ordered Mg0.2Cd0.8Se (R3m) / ML-r2SCAN+rVV10 and r2SCAN / largest longitudinal piezoelectric voltage constant: 75 mV m/N
Hf4Fe3Pt16 (P4/mmm) / ML-r2SCAN / volume: 15.6 A^3/atom